Rough figures, taken from calculations and perturbed at random

* monoclinic HfO2 [P21/c], Ba on Hf's site next to Lu on Hf's site: approximate HSE06 binding energy (positive if they attract) (Fermi level at mid-gap) -0.52 eV
* ordered Hf$_{0.5}$Zr$_{0.5}$O$_2$ [Pc], $\mathrm{Al_{Hf}}$-$\mathrm{Y_{Zr}}$ pair, an ordered alloy: approximate HSE06 binding energy (positive if they attract) (Fermi level at mid-gap) 0.12 eV
* α-quartz SiO$_2$, $\mathrm{Al_{Si}}$-$\mathrm{Na_{i}}$ pair: approximate HSE06 binding energy (positive if they attract) (Al_Si(-1) + Na_i(+1) → Al_Si–Na_i(0)) 1.51 eV
* Si, $\mathrm{In_{Si}}$-$\mathrm{N_{Si}}$ pair: approximate HSE06 binding energy (positive if they attract) (Fermi level at the valence band's top) 1.66 eV
* β-Si$_3$N$_4$, $\mathrm{Ge_{Si}}$-$\mathrm{O_{i}}$ pair: approximate HSE06 binding energy (positive if they attract) (between neutral defects) -0.22 eV
* h-BN [P63/mmc], C on N's site next to Mg on B's site: approximate HSE06 (remark: C_N–Mg_B(-2) has rearranged away from the named sites) binding energy (positive if they attract) (C_N(-1) + Mg_B(-1) → C_N–Mg_B(-2)) 0.76 eV
* θ-Al$_2$O$_3$, $\mathrm{Hf_{Al}}$-$\mathrm{N_{O}}$ pair: approximate HSE06 binding energy (positive if they attract) (Hf_Al(+1) + N_O(0) → Hf_Al–N_O(+1)) -0.37 eV
* 4H-SiC [P63mc], Al on Si's site next to Al on Si's site: approximate HSE06 binding energy (positive if they attract) (Fermi level at the conduction band's bottom) -0.71 eV